Estimates, from a fitted model

It is known that Al₂BaSe₆Sn has an ML-estimated bandgap of 2.85 eV.
Cd₀.₃₂Mn₀.₆₈Te / ML-estimated thermal conductivity / 1.66 W/m·K